Predictions of a model fitted to DFT for real and hypothetical materials (not simulated directly)

formula, symmetry, functional, predicted V(∂Eg^dir/∂V) [eV]
Mo1 O2 S2 Sr1 Tl1, "P21, No. 4", ML-r2SCAN+rVV10, 1.03
gadolinium niobium iron oxide (Gd2Nb2Fe3O12), "P21, No. 4", ML-r2SCAN+U, 1.93